Task: estimate the ML-r²SCAN+rVV10 result for a film of trigonal MgI2 (0001) on rhombohedral Ga2O3 (01-12) (remark: this method failed a lab check).
Answer: work of separation 0.3 J/m^2

Q: What does ML-r²SCAN+rVV10 give for Cmc21 SrBi2Ta2O9(100) on F-43m CdSe(110) (remark: this method failed a lab check)?
A: The work of separation is 0.7 J/m^2.

Q: What does ML-r²SCAN+rVV10 give for I-42d CuBSe2(101) on Cmc21 K2Se3(010) (remark: this method failed a lab check)?
A: The work of separation is 0.7 J/m^2.

Q: What does ML-r²SCAN+rVV10 give for a film of MgCu2-type YPt2 (111) on bcc Cr (110) (remark: this method failed a lab check)?
A: The work of separation is 3.9 J/m^2.

Task: estimate the ML-r²SCAN+rVV10 result for Im-3m Nb(110) on P63/mmc Ru(0001), fit 3 (remark: this method failed a lab check).
Answer: work of separation 5.5 J/m^2

Q: What does ML-r²SCAN+rVV10 give for Fm-3m Mg2Ge(110) on R-3c InF3(0001) (remark: this method failed a lab check)?
A: The work of separation is 2.1 J/m^2.

Q: What does ML-r²SCAN+rVV10 give for a film of orthorhombic Ti3B4 (001) on 4H SiC (0001)A (remark: this method failed a lab check)?
A: The work of separation is 4.6 J/m^2.

Q: What does ML-r²SCAN+rVV10 give for a film of hexagonal Ti (0001) on orthorhombic Bi2MoO6 (110) (remark: this method failed a lab check)?
A: The work of separation is 4.7 J/m^2.

Task: estimate the ML-r²SCAN+rVV10 result for a film of tetragonal Sn (110) on hexagonal Zn (0001), lattice match 2 (remark: this method failed a lab check).
Answer: work of separation 1.0 J/m^2

Q: What does ML-r²SCAN+rVV10 give for a film of tetragonal ZrH2 (101) on cubic SrO (100) (remark: this method failed a lab check)?
A: The work of separation is 0.8 J/m^2.

Task: estimate the ML-r²SCAN+rVV10 result for Pm-3n Mo3Ga(100) on P63/mmc MoSe2(0001) (remark: this method failed a lab check).
Answer: work of separation 1.3 J/m^2

Task: estimate the ML-r²SCAN+rVV10 result for a film of face-centered cubic Pd (110) on spinel ZnRh2O4 (110), lattice match 2 (remark: this method failed a lab check).
Answer: work of separation 2.5 J/m^2